ML estimates for real and hypothetical materials:

According to ML-r2SCAN with HSE06 band edges, W-site Nb (Nb_{W}) in BaW2TeO9 (P21) (defect formation energy minimized over growth conditions) (remark: further charges may be stable) has a formation energy with the Fermi level at midgap of 1.01 eV.

At the ML-r2SCAN with HSE06 band edges level, interstitial O (O_{i}) in CsTi2SbO6 (R3) (defect formation energy minimized over growth conditions) (remark: further charges may be stable) shows a formation energy with the Fermi level at midgap of 1.37 eV.

At the ML-r2SCAN with HSE06 band edges level, a S monovacancy (V_{S}) in P3Si2S3 (R-3) (defect formation energy minimized over growth conditions) (remark: further charges may be stable) shows a formation energy with the Fermi level at midgap of 1.40 eV.

According to ML-r2SCAN+rVV10 with HSE06 band edges, La on Li's site in RbLiThS3 (Cmcm) (in the growth that favours it most) (remark: further charges may be stable) has a formation energy with the Fermi level at midgap of 0.14 eV.

At the ML-r2SCAN with HSE06 band edges level, C-site Cl (Cl_{C}) in strontium carbonate (Pnma) (defect formation energy minimized over growth conditions) (remark: further charges may be stable) shows a formation energy with the Fermi level at midgap of 3.21 eV.

At the ML-r2SCAN with HSE06 band edges level, N on As's site in Sr2Zn2As3 (C2/m) (in the growth that favours it most) (remark: further charges may be stable) shows a formation energy with the Fermi level at midgap of 2.35 eV.

According to ML-r2SCAN with HSE06 band edges, Cu-site Ni (Ni_{Cu}) in cuprous aluminum tetrachloride (P-42c) (defect formation energy minimized over growth conditions) (remark: further charges may be stable) has a formation energy with the Fermi level at midgap of 1.39 eV.

At the ML-r2SCAN with HSE06 band edges level, O-site N (N_{O}) in Cs2UO2(P2O7) (Pmmn) (defect formation energy minimized over growth conditions) (remark: further charges may be stable) shows a formation energy with the Fermi level at midgap of 2.93 eV.

At the ML-r2SCAN+rVV10 with HSE06 band edges level, S vacancy in Sc2GeS4 (Pnma) (in the growth that favours it most) (remark: further charges may be stable) shows a formation energy with the Fermi level at midgap of 2.43 eV.

According to ML-r2SCAN with HSE06 band edges, Ge-site Sb (Sb_{Ge}) in Ge7Si25 (P1) (defect formation energy minimized over growth conditions) (remark: further charges may be stable) has a formation energy with the Fermi level at midgap of 0.66 eV.

At the ML-r2SCAN+rVV10 with HSE06 band edges level, Se on Sb's site in CaGa4Sb4Se (R3m) (in the growth that favours it most) (remark: further charges may be stable) shows a formation energy with the Fermi level at midgap of 1.02 eV.

At the ML-r2SCAN+rVV10 with HSE06 band edges level, the H interstitial (H_{i}) in CsAs2Se3 (Pnma) (defect formation energy minimized over growth conditions) (remark: further charges may be stable) shows a formation energy with the Fermi level at midgap of 1.33 eV.

At the ML-r2SCAN with HSE06 band edges level, Ba-site Eu (Eu_{Ba}) in Ba2Mg(BO3)2 (R-3m) (defect formation energy minimized over growth conditions) (remark: further charges may be stable) shows a formation energy with the Fermi level at midgap of 0.33 eV.

According to an ML model of the study of a defect (r2SCAN, against HSE06's band edges), Ge-site Ga (Ga_{Ge}) in Ag6GeO4(SO4) (I41/amd) (remark: further charges may be stable) has a mid-gap defect formation energy in the most favourable chemical-potential limit of 1.12 eV.

At the ML model of the study of a defect (r2SCAN+rVV10, against HSE06's band edges) level, the N interstitial (N_{i}) in Nb3TeBrCl6 (P3m1) (remark: further charges may be stable) shows a mid-gap defect formation energy in the most favourable chemical-potential limit of 2.40 eV.

At the ML model of the study of a defect (r2SCAN, against HSE06's band edges) level, the H interstitial (H_{i}) in barium zinc oxide (Ba2ZnO3) (C2/c) (remark: further charges may be stable) shows a mid-gap defect formation energy in the most favourable chemical-potential limit of 0.88 eV.

According to ML-r2SCAN+rVV10 with HSE06 band edges, As-site Au (Au_{As}) in Sr3Si2As4 (C2/c) (defect formation energy minimized over growth conditions) (remark: further charges may be stable) has a formation energy with the Fermi level at midgap of 1.45 eV.

At the ML-r2SCAN+rVV10 with HSE06 band edges level, an In monovacancy (V_{In}) in indium monosulfide (P-6m2) (defect formation energy minimized over growth conditions) (remark: further charges may be stable) shows a formation energy with the Fermi level at midgap of 2.39 eV.

According to ML-r2SCAN with HSE06 band edges, an Al monovacancy (V_{Al}) in thallium aluminum phosphide (Tl3AlP4) (P-1) (defect formation energy minimized over growth conditions) (remark: further charges may be stable) has a formation energy with the Fermi level at midgap of 1.47 eV.

According to ML-r2SCAN+rVV10 with HSE06 band edges, the Cu interstitial (Cu_{i}) in magnesium cadmium selenide (Mg2Cd3Se5) (I-4m2) (defect formation energy minimized over growth conditions) (remark: further charges may be stable) has a formation energy with the Fermi level at midgap of 0.77 eV.

According to an ML model of the study of a defect (r2SCAN+rVV10, against HSE06's band edges), Li on Mg's site in Be2MgSe3 (Cc) (remark: further charges may be stable) has a mid-gap defect formation energy in the most favourable chemical-potential limit of -0.34 eV.

At the ML-r2SCAN+rVV10 with HSE06 band edges level, S-site As (As_{S}) in Ca15PoS14 (Immm) (defect formation energy minimized over growth conditions) (remark: further charges may be stable) shows a formation energy with the Fermi level at midgap of 0.41 eV.

According to ML-r2SCAN with HSE06 band edges, antisite Al on the K sublattice (Al_{K}) in potassium gallium aluminum oxide (K4Ga3AlO8) (Pca21) (defect formation energy minimized over growth conditions) (remark: further charges may be stable) has a formation energy with the Fermi level at midgap of 1.42 eV.

According to ML-r2SCAN with HSE06 band edges, S vacancy in Ba3TeS2 (Immm) (in the growth that favours it most) (remark: further charges may be stable) has a formation energy with the Fermi level at midgap of -0.93 eV.

At the ML model of the study of a defect (r2SCAN, against HSE06's band edges) level, the H interstitial (H_{i}) in Cd2Ge2AsP3 (C2) (remark: further charges may be stable) shows a mid-gap defect formation energy in the most favourable chemical-potential limit of 1.34 eV.

At the ML-r2SCAN with HSE06 band edges level, S-site As (As_{S}) in BaRh2Ge4S6 (Pbca) (defect formation energy minimized over growth conditions) (remark: further charges may be stable) shows a formation energy with the Fermi level at midgap of 0.64 eV.

At the ML-r2SCAN with HSE06 band edges level, interstitial O in KNaPrTaO5 (P4/nmm) (in the growth that favours it most) (remark: further charges may be stable) shows a formation energy with the Fermi level at midgap of 0.92 eV.

According to ML-r2SCAN+rVV10 with HSE06 band edges, Hg-site Er (Er_{Hg}) in barium mercury oxide (BaHgO2) (P63/mcm) (defect formation energy minimized over growth conditions) (remark: further charges may be stable) has a formation energy with the Fermi level at midgap of 2.81 eV.

According to an ML model of the study of a defect (r2SCAN, against HSE06's band edges), interstitial H in Ba3Sr9Bi4I6Br6 (P4/mmm) (remark: further charges may be stable) has a mid-gap defect formation energy in the most favourable chemical-potential limit of 1.02 eV.

At the ML-r2SCAN+rVV10 with HSE06 band edges level, W-site Ni (Ni_{W}) in W8CSe7S8 (Amm2) (defect formation energy minimized over growth conditions) (remark: further charges may be stable) shows a formation energy with the Fermi level at midgap of 3.07 eV.

According to an ML model of the study of a defect (r2SCAN, against HSE06's band edges), O-site F (F_{O}) in strontium titanate (Pm-3m) (remark: further charges may be stable) has a mid-gap defect formation energy in the most favourable chemical-potential limit of -1.66 eV.

According to ML-r2SCAN+rVV10 with HSE06 band edges, antisite S on the Te sublattice (S_{Te}) in P2Te2S (C2/m) (defect formation energy minimized over growth conditions) (remark: further charges may be stable) has a formation energy with the Fermi level at midgap of 0.10 eV.